| crystal | symmetry | method | Debye temperature from the first moment of the phonon density of states [K] |
|---|---|---|---|
| Mg2Al4Si5O18 | Cccm, no. 66 | ML-r²SCAN+U | 996 |
| ZrNiGe | Pnma, no. 62 | ML-r²SCAN | 355 |
| RaCa(CO3)F2 | Pbcm, no. 57 | ML-r²SCAN | 784 |
| Zn2TiSnO6 | R3, no. 146 | ML-r²SCAN | 667 |
| HoSc3Mn4O12 | Im-3 | ML-r²SCAN+U | 679 |
| HfP2Se6 | Fdd2, no. 43 | ML-r²SCAN+rVV10 | 365 |
| BaYO(BO3) | Pnma | ML-r²SCAN | 807 |
| Gd3MgAlS7 | P63 | ML-r²SCAN | 410 |
| CoAlTe3 | P21/m, no. 11 | ML-r²SCAN | 305 |
| Y4GeSi2O9F6 | Cmcm | ML-r²SCAN | 741 |
| Y4H3S | Cmmm | ML-r²SCAN | 813 |
| Y2TiVO6 | P21/c, no. 14 | ML-r²SCAN+U | 661 |
| InGaS2 | C2/m | ML-r²SCAN+rVV10 | 364 |
| SrY2F8 | I422, no. 97 | ML-r²SCAN | 489 |
| Cr2GaN MAX phase | - | ML-r²SCAN | 566 |
| BMnCoAl | F-43m, no. 216 | ML-r²SCAN | 630 |